Sr3AlWN5 [P21/c], interstitial N by ML-HSE06 (remark: further charges may be stable) => trap level E_t − E_v (+/0) 1.00 eV
hexagonal Si₈C₈H₃ [#173], silicon self-interstitial (Siᵢ) by ML-HSE06 (remark: further charges may be stable) => trap level E_t − E_v (+/0) 2.38 eV
trigonal Ta₃Mg₆Ba₃Sb₃O₂₂ [#163], tantalum self-interstitial (Taᵢ) by ML-HSE06 (remark: further charges may be stable) => trap level E_t − E_v (+/0) 2.59 eV
cubic InAs [#216], hydrogen interstitial (Hᵢ) by ML-r²SCAN+rVV10 with HSE06 band edges (remark: further charges may be stable) => trap level E_t − E_v (+/0) 0.42 eV
tetragonal MnMg₄S₅ [#82], hydrogen interstitial (Hᵢ) by ML-HSE06 (remark: further charges may be stable) => trap level E_t − E_v (+/0) 2.23 eV
trigonal CaSr₂O₃ [#164], oxygen-site phosphorus (P_O) by ML-r²SCAN with HSE06 band edges (remark: further charges may be stable) => trap level E_t − E_v (+/0) 1.86 eV
tetragonal TaTi₂O₆ [#102], oxygen-site chlorine (Cl_O) by ML-HSE06 (remark: further charges may be stable) => trap level E_t − E_v (+/0) 1.34 eV
monoclinic Th₂Te₃O₁₁ [#14], tellurium monovacancy (V_Te) by ML-r²SCAN with HSE06 band edges (remark: further charges may be stable) => trap level E_t − E_v (+/0) 1.47 eV
cubic TaK₃Te₄ [#217], tellurium monovacancy (V_Te) by ML-DD-RSH-CAM (remark: further charges may be stable) => trap level E_t − E_v (+/0) 1.54 eV
tetragonal BeCd₄Se₅ [#82], cadmium-site iron (Fe_Cd) by ML-r²SCAN+rVV10 with HSE06 band edges (remark: further charges may be stable) => trap level E_t − E_v (+/0) 0.61 eV
monoclinic Sc₂BaSi₃O₁₀ [#11], barium-site lanthanum (La_Ba) by ML-r²SCAN with HSE06 band edges (remark: further charges may be stable) => trap level E_t − E_v (+/0) 5.60 eV
AgIn5S8 [F-43m], Mg on In's site by ML-r²SCAN with HSE06 band edges (remark: further charges may be stable) => trap level E_t − E_v (+/0) 0.19 eV
orthorhombic O₂HgSiSe₄ [#31], selenium-site antimony (Sb_Se) by ML-HSE06 (remark: further charges may be stable) => trap level E_t − E_v (+/0) 0.75 eV
AlSb, antisite antimony on the aluminum sublattice (Sb_Al) by ML-DD-RSH-CAM (remark: further charges may be stable) => trap level E_t − E_v (+/0) 1.08 eV
monoclinic ordered SiSe₁.₅S₀.₅ [#8], selenium-site chlorine (Cl_Se) by ML-HSE06 (remark: further charges may be stable) => trap level E_t − E_v (+/0) 1.57 eV
monoclinic Cd₂Na₂TeO₆ [#12], antisite tellurium on the sodium sublattice (Te_Na) by ML-r²SCAN with HSE06 band edges (remark: further charges may be stable) => trap level E_t − E_v (+/0) 2.97 eV